{"compound": "Pd5Cu6Al", "space_group": "Immm", "method": "ML-r²SCAN", "real part of the dielectric function at 633 nm": -10}
{"compound": "RuPd3", "space_group": "C2/m", "method": "ML-r²SCAN", "magnetization M [μB/atom]": 0.00}
{"compound": "Mo3Os on c-BN(110)", "method": "ML-r2SCAN with HSE06 band edges", "remark": "this method failed a lab check", "EF − Ev at the interface [eV]": 2.7}
{"compound": "C16H12F4N2", "space_group": "P21/c", "method": "ML-r2SCAN+rVV10", "E_CB2 − E_CB1 [eV]": 0.0}
{"compound": "RhNiSi2", "space_group": "R-3", "method": "ML-GGA-PBEsol", "DOS at EF [per eV per atom]": 0.25}
{"compound": "C16H14INO3S", "space_group": "P1", "method": "ML-r2SCAN+rVV10", "ρ [g/cm3]": 1.8}
{"compound": "Y15Hf16Sc5Ag3N", "space_group": "P4/n", "method": "ML-r²SCAN", "reflectance at 450 nm [%]": 50}
{"compound": "Mg2Pt2Ga3", "space_group": "C2/m", "method": "ML-r²SCAN", "cohesive energy with SOC [eV atom⁻¹]": 3.8}
{"compound": "Bi (0001)/ζ-Fe2N-type Mo2C (111) interface", "method": "ML-r2SCAN+rVV10", "remark": "this method failed a lab check", "Young's contact angle [°]": 0}
{"compound": "HgTaF6", "space_group": "P-1", "method": "ML-r²SCAN", "m*h,∥c [mₑ]": 1.9}
{"compound": "Si2Ir3Au3S8", "space_group": "P2/c", "method": "ML-r²SCAN", "cohesive energy of the solid [eV atom⁻¹]": 4.5}
{"compound": "chromium selenide bromide (CrSeBr)", "space_group": "P3m1", "system": "absolute temperature 300 K", "method": "ML-r2SCAN+rVV10", "phonon thermal conductivity [W/mK]": 13}
{"compound": "MgSrNiTi3O9", "space_group": "P3", "method": "ML-r2SCAN+U and HSE06", "absolute hydrostatic piezoelectric constant dh [pC/N]": 0.7}
{"compound": "Y3Cu3Re4Tc2N8O16", "space_group": "P21/m", "system": "absolute temperature 300 K", "method": "ML-r²SCAN", "four-phonon scattering as a percentage of all scattering of heat-carrying phonons": 13}
{"compound": "LaRh3GeCr", "space_group": "F-43m", "method": "ML-r²SCAN", "interband imaginary permittivity ε″ at 5 eV": 9}
{"compound": "Mn2PdCuSb2", "space_group": "R3m", "method": "ML-r²SCAN", "formation enthalpy with spin-orbit coupling [eV atom⁻¹]": -0.3}